Machine-learning estimates, not calculations

{"compound": "hexagonal TiB2(0001)/orthorhombic MoO3(100) stack", "method": "ML-estimated r2SCAN+rVV10", "remark": "this method failed a lab check: work of separation", "work of separation [J/m²]": 4.8}
{"compound": "2H delafossite AgAlO2(10-10)/cubic CsCl(110) stack", "method": "ML-estimated r2SCAN+rVV10", "work of separation [J/m²]": 0.5}
{"compound": "tetragonal Ti4O5(001)/cubic HfRu(110) stack", "method": "ML-estimated r2SCAN+rVV10", "work of separation [J/m²]": 2.8}
{"compound": "I4/mcm Mo5Si3(100) on I-42m V3S(110)", "method": "ML-estimated r2SCAN+rVV10", "work of separation [J/m²]": 4.2}
{"compound": "cubic Nb3Ge(111)/cubic CoSi2(111) stack", "method": "ML-estimated r2SCAN+rVV10", "work of separation [J/m²]": 4.1}
{"compound": "P63/mmc Cr2AlC(0001) on Im-3m Ta(100)", "method": "ML-estimated r2SCAN+rVV10", "work of separation [J/m²]": 4.8}
{"compound": "cubic TiC(100)/tetragonal CuAlSe2(110) stack", "method": "ML-estimated r2SCAN+rVV10", "remark": "this method failed a lab check: work of separation", "work of separation [J/m²]": 0.9}
{"compound": "Pnma Pt3Ge2(001) on Fm-3m Al(111)", "method": "ML-estimated r2SCAN+rVV10", "work of separation [J/m²]": 2.2}